Machine-learning estimates, not calculations

BN, interstitially diffusing La [+3], zinc-blende | ML-predicted r2SCAN | migration enthalpy 3.06 eV
C (Fd-3m), nearest-neighbor pair of interstitial C and Bi at a C site | ML-predicted HSE06 (remark: shallow levels aren't counted) | +2/+1 level, VBM-referenced 0.12 eV
bixbyite In2O3 (Ia-3), extra Co atom between lattice sites adjacent to a single Mg atom replacing In | surrogate HSE06 | binding energy when E_F lies at the host's own trapped hole's level 0.79 eV
m-HfO2, Sn atom occupying a Hf site paired with a K atom at an interstitial site | ML-predicted HSE06 | binding energy (positive if they attract) (Sn_Hf(0) + K_i(+1) → Sn_Hf–K_i(+1)) 0.22 eV
4H-SiC, complex of one Co atom in place of a host Si atom and the Ti-on-Si substitution at nearest-neighbour separation | ML-estimated HSE06 | energy gain upon Co_Si(-1) + Ti_Si(0) → Co_Si–Ti_Si(-1) 0.26 eV
wurtzite ZnO, nearest-neighbor pair of a Li_i interstitial and an extra, interstitial Fe atom | ML-HSE06 (remark: shallow levels aren't counted) | charge transition level (+2/+1) below the conduction band minimum 0.53 eV
anatase TiO2, Fe_Ti substitution next to interstitial N | ML-estimated HSE06 | binding energy (positive if they attract) (Fe_Ti(-1) + N_i(-1) → Fe_Ti–N_i(-2)) 0.12 eV
zinc-blende InP, In-site Mn with an adjacent In vacancy, q = -2 | surrogate HSE06 | hopping barrier for long-range diffusion 1.99 eV
beta-Si3N4 (P63/m), Ge_Si-Ta_Si pair | ML-predicted HSE06 (remark: shallow levels aren't counted) | 0/-1 charge-state transition energy above the VBM 3.87 eV
fluorite CaF2, substitutional germanium on the calcium sublattice next to an extra, interstitial beryllium atom | ML-estimated HSE06 | binding energy for Ge_Ca(+2) + Be_i(+2) → Ge_Ca–Be_i(+4) -0.81 eV
theta-Al2O3, Ga occupying one Al site in the first coordination shell of substitutional P on the O site | estimated HSE06 (remark: shallow levels aren't counted) | transition level above valence band (0/-1) 3.02 eV
hexagonal La2O3 (P-3m1), Ga on La's site next to interstitial N | estimated HSE06 | binding energy for Ga_La(0) + N_i(+5) → Ga_La–N_i(+5) 1.44 eV
diamond-cubic Ge (Fd-3m), interstitial C next to interstitial N | ML-predicted HSE06 | energy gain upon C_i(0) + N_i(-1) → C_i–N_i(-1) 2.51 eV
wurtzite AlN, nearest-neighbor pair of a C interstitial and Hf at an Al site | surrogate HSE06 | energy released by the reaction Hf_Al(+1) + C_i(+2) → Hf_Al–C_i(+3) -0.9 eV
diamond cubic Si, interstitial Cu atom adjacent to the Cu_i defect | ML-predicted HSE06 | Fermi-level-dependent binding energy at mid-gap -0.19 eV
monoclinic ZrO2 (P21/c), Fe on Zr's site next to interstitial H | ML-estimated HSE06 | association energy for Fe_Zr(-1) + H_i(+1) → Fe_Zr–H_i(0) 0.51 eV
CuAu-I ordered InGaAs2 (P-4m2), Ag on In's site next to Zn on In's site, an ordered alloy | surrogate HSE06 (remark: shallow levels aren't counted) | transition level above valence band (0/-1) 0.1 eV
tetragonal rutile SnO2, nearest-neighbor pair of a V_Sn vacancy and Cd in place of one Sn atom | ML-predicted HSE06 (remark: shallow levels aren't counted) | thermodynamic charge transition level (+1/0) from the valence band 0.49 eV
Cu2O (Pn-3m), complex of the Cu interstitial and the P-on-Cu substitution at nearest-neighbour separation | surrogate HSE06 | binding energy (positive if they attract) (between neutral defects) 0.87 eV
wurtzite GaN, nearest-neighbor pair of an extra, interstitial O atom and substitutional Si on the N sublattice | ML-HSE06 | charge-neutral pair binding energy 1.33 eV
α-quartz SiO2, Be on Si's site next to interstitial Fe | surrogate HSE06 | complex binding energy for total charge +1 3.79 eV
rutile GeO2 (P42/mnm), interstitial Mn paired with an interstitial H atom at nearest-neighbour distance | ML-predicted HSE06 (remark: shallow levels aren't counted) | ε(+1/0) − E_V 3.65 eV
β-Ga2O3, C on O's site next to P on O's site | ML-HSE06 | complex binding energy for total charge +7 -1.95 eV
fluorite CeO2, Lu occupying one Ce site adjacent to one Cl atom in an interstitial position | ML-HSE06 | binding energy (positive if they attract) (Lu_Ce(-1) + Cl_i(0) → Lu_Ce–Cl_i(-1)) 0.61 eV
InGaZnO4 (P2/m), extra O atom between lattice sites next to the Si-on-Zn substitution, an ordered alloy | ML-HSE06 | binding energy (positive if they attract) (Fermi level at the valence band's top) -0.59 eV
Hf0.5Zr0.5O2 in hafnia's polar orthorhombic form, with Hf and Zr in alternate (001) planes, F on O's site next to S on O's site | ML-estimated HSE06 | complex binding energy, F_O(+1) + S_O(0) → F_O–S_O(+1) 0.21 eV
zinc-blende GaP, +1 state of Au_i | estimated HSE06 | migration enthalpy 0.51 eV
litharge-type SnO, interstitial W carrying total charge +2 | ML-estimated HSE06 | hopping barrier for long-range diffusion 1.28 eV
bixbyite Y2O3, complex of In on the Y site and Li on the Y site | ML-HSE06 | reaction energy gain for In_Y(0) + Li_Y(+1) → In_Y–Li_Y(+1) 0.52 eV
cubic Sc2O3 (Ia-3), first-neighbour pair formed by the As-on-Sc substitution and the Mo-on-Sc substitution | ML-predicted HSE06 | binding energy for all-neutral constituents 0.58 eV
zinc-blende ZnSe, Na on Zn's site next to Sc on Zn's site | ML-HSE06 | binding energy (positive if they attract) (between neutral defects) 2.82 eV
bulk 2H-MoS2, nearest-neighbour pair of a single Ge atom replacing Mo and interstitial Mn | ML-estimated HSE06 | binding energy (positive if they attract) (Ge_Mo(-2) + Mn_i(+2) → Ge_Mo–Mn_i(0)) 2.18 eV